Estimates for ideal, clean interfaces

When tetragonal tantalum arsenide (103) on rhombohedral RbHoSe<sub>2</sub> (10-14) is calculated with surrogate r²SCAN+rVV10 (remark: this method failed a lab check: work of separation), the work of separation W<sub>sep</sub> is 0.45 J m⁻².
When hexagonal LaGa<sub>2</sub> (0001) on cubic copper(I) chloride (110) is calculated with surrogate r²SCAN+rVV10 (remark: this method failed a lab check: work of separation), the work of separation W<sub>sep</sub> is 2.13 J m⁻².
When tetragonal CoPt (100) on orthorhombic Ag<sub>3</sub>Sn (100) is calculated with surrogate r²SCAN+rVV10, the work of separation W<sub>sep</sub> is 2.99 J m⁻².
We ran surrogate r²SCAN+rVV10 on hexagonal AlTi<sub>4</sub>N<sub>3</sub> (0001) on hafnium oxide (010) (Pbca) (remark: this method failed a lab check: work of separation) and found that its work of separation W<sub>sep</sub> is 3.3 J m⁻².
We ran surrogate r²SCAN+rVV10 on P63/mmc Ti3AlC2(0001) on F-43m AlAs(111)B (remark: this method failed a lab check: work of separation) and found that its work of separation W<sub>sep</sub> is 3.21 J m⁻².
We ran surrogate r²SCAN+rVV10 on cubic cesium lead fluoride (100) on orthorhombic iron diselenide (001) and found that its work of separation W<sub>sep</sub> is 0.4 J m⁻².
We ran surrogate r²SCAN+rVV10 on cubic NdPt<sub>2</sub> (110) on tetragonal InGaP<sub>2</sub> (112) [zincblende (110)] (remark: this method failed a lab check: work of separation) and found that its work of separation W<sub>sep</sub> is 2.17 J m⁻².
We ran surrogate r²SCAN+rVV10 on orthorhombic indium(I) bromide (110) on cubic silver iodide (110) and found that its work of separation W<sub>sep</sub> is 0.39 J m⁻².
When hexagonal titanium (10-10) on cubic Ca<sub>3</sub>SnO (110) is calculated with surrogate r²SCAN+rVV10 (remark: this method failed a lab check: work of separation), the work of separation W<sub>sep</sub> is 1.67 J m⁻².
We ran surrogate r²SCAN+rVV10 on I4/mmm Pt2Si(112) on I-42d CdGeAs2(100) (remark: this method failed a lab check: work of separation) and found that its work of separation W<sub>sep</sub> is 1.63 J m⁻².
When rhombohedral antimony (0001) on hexagonal tungsten mononitride (10-12) is calculated with surrogate r²SCAN+rVV10, the work of separation W<sub>sep</sub> is 2.26 J m⁻².
We ran surrogate r²SCAN+rVV10 on Pm-3m FeCo(110) on I4/m Ti5Se4(110) and found that its work of separation W<sub>sep</sub> is 2.19 J m⁻².
We ran surrogate r²SCAN+rVV10 on P6/mmm MgB2(10-11) on I4/mmm OsAl2(001) (remark: this method failed a lab check: work of separation) and found that its work of separation W<sub>sep</sub> is 2.32 J m⁻².
We ran surrogate r²SCAN+rVV10 on cubic lead (100) on cubic copper tantalum sulfide (100) (remark: this method failed a lab check: work of separation) and found that its work of separation W<sub>sep</sub> is 0.78 J m⁻².
We ran surrogate r²SCAN+rVV10 on tetragonal niobium tetratelluride (111) on cubic iron rhodium (100) and found that its work of separation W<sub>sep</sub> is 2.42 J m⁻².
When rhombohedral calcium carbonate (10-14) on orthorhombic potassium peroxide (111) is calculated with surrogate r²SCAN+rVV10, the work of separation W<sub>sep</sub> is 0.4 J m⁻².
When orthorhombic copper diselenide (010) on hexagonal cadmium selenide (10-10) is calculated with surrogate r²SCAN+rVV10 (remark: this method failed a lab check: work of separation), the work of separation W<sub>sep</sub> is 0.29 J m⁻².
When the Pb-terminated lead titanate (100)–hafnium (0001) interface is calculated with surrogate r²SCAN+rVV10 (remark: this method failed a lab check: a work of adhesion's change between two substrates), the work of separation W<sub>sep</sub> is 1.82 J m⁻².
When R-3m RbTmO2(0001) on Pnma SrY2O4(100) is calculated with surrogate r²SCAN+rVV10, the work of separation W<sub>sep</sub> is 1 J m⁻².
We ran surrogate r²SCAN+rVV10 on tetragonal Ti<sub>5</sub>Se<sub>4</sub> (110) on cubic silicon (100) (remark: this method failed a lab check: work of separation) and found that its work of separation W<sub>sep</sub> is 1.21 J m⁻².
We ran surrogate r²SCAN+rVV10 on orthorhombic titanium monosilicide (210) on tetragonal Zr<sub>9</sub>S<sub>2</sub> (001) and found that its work of separation W<sub>sep</sub> is 3.16 J m⁻².
When Fm-3m HfN(100) on F-43m ScPdSb(100) is calculated with surrogate r²SCAN+rVV10 (remark: this method failed a lab check: work of separation), the work of separation W<sub>sep</sub> is 1.93 J m⁻².
We ran surrogate r²SCAN+rVV10 on the lead(II) oxide (001)–gold (001) interface (remark: this method failed a lab check: a work of adhesion's change between two substrates) and found that its work of separation W<sub>sep</sub> is 0.93 J m⁻².
When Cmcm YSi(010) on Fddd TiSi2(111) is calculated with surrogate r²SCAN+rVV10, the work of separation W<sub>sep</sub> is 2.09 J m⁻².
When Fm-3m LiI(110) on Pnma SrIn2O4(100) is calculated with surrogate r²SCAN+rVV10, the work of separation W<sub>sep</sub> is 1.21 J m⁻².
We ran surrogate r²SCAN+rVV10 on P-6m2 TaN(10-10) on R-3m Sr2NBr(0001) (remark: this method failed a lab check: work of separation) and found that its work of separation W<sub>sep</sub> is 0.22 J m⁻².
We ran surrogate r²SCAN+rVV10 on orthorhombic niobium monoboride (001) on cubic calcium oxide (100) (remark: this method failed a lab check: work of separation) and found that its work of separation W<sub>sep</sub> is 1.18 J m⁻².
When monoclinic tantalum triselenide (001) on tetragonal Nb<sub>5</sub>Se<sub>4</sub> (100) is calculated with surrogate r²SCAN+rVV10, the work of separation W<sub>sep</sub> is 1.04 J m⁻².
We ran surrogate r²SCAN+rVV10 on cubic iron rhodium (100) on cubic neodymium hexaboride (111) and found that its work of separation W<sub>sep</sub> is 3.14 J m⁻².
We ran surrogate r²SCAN+rVV10 on Fm-3m CoSi2(111) on I4/mmm In(101) and found that its work of separation W<sub>sep</sub> is 1.69 J m⁻².
We ran surrogate r²SCAN+rVV10 on cubic tantalum (100) on orthorhombic TlAgTe (001) (remark: this method failed a lab check: work of separation) and found that its work of separation W<sub>sep</sub> is 2.15 J m⁻².
When cubic germanium (111) on tetragonal Sr<sub>4</sub>As<sub>2</sub>O (110) is calculated with surrogate r²SCAN+rVV10, the work of separation W<sub>sep</sub> is 1.08 J m⁻².